Estimates for ideal, clean interfaces

Fm-3m Ni(111) on Pnma IrGe(001) / ML-r2SCAN+rVV10 / work of separation 3.4 J/m²
NaF(100) [Fm-3m]/BeSe(100) [F-43m] interface / ML-r2SCAN+rVV10 / work of separation 0.7 J/m²